README: all listed values are machine-learned estimates of what the stated method would give and should not be cited as calculations or measurements. Some random noise has been added.

Estimated association energy (neutral pair from neutral constituents, positive if bound) for the (P_O + Li_i) complex in monoclinic gallium(III) oxide (ML-estimated DFT-HSE06): 1.6 eV.
Density functional theory with ML-estimated DFT-HSE06 puts the binding energy (positive if they attract) (between neutral defects) for a F_i-N_O pair in anatase titanium dioxide (I41/amd, #141) at 0.61 eV.
Result for Ag on Hf's site next to Ca on Hf's site in HfZrO4 (Pc, an ordered alloy), ML-estimated DFT-HSE06 level, E_b (neutral pair from neutral constituents, energy cost of separating the pair): about 0.3 eV.
We consider Zn_{Be}–In_{Be} in wurtzite BeO, for which the ML-estimated DFT-HSE06 E_bind (neutral pair from neutral constituents, positive if bound) is 1.24 eV.
